Surrogate-model predictions

SiC (#216), tantalum diffusing interstitially, 3C, 5+ charge state
functional: ML-estimated r²SCAN
migration barrier: 2.95 eV

ZnTe (#216), tantalum diffusing interstitially, zinc-blende, 1+ charge state
functional: surrogate r²SCAN
migration barrier: 1.31 eV

BeO (#186), titanium diffusing interstitially, wurtzite, 4+ charge state
functional: ML-r²SCAN
migration barrier: 2.46 eV

Si (#227), palladium diffusing interstitially, diamond-cubic, 2+ charge state
functional: ML-estimated r²SCAN
migration barrier: 0.66 eV